Calculated results with some random noise added

formula  symmetry  system  method  Eb for Zr_Hf^{×} + O_i^{×} -> (Zr_Hf–O_i)^{×} (positive if bound) [eV]
o-HfO2  Pca21, #29  (Zr_Hf + O_i) complex  approximate DFT-HSE06  0.27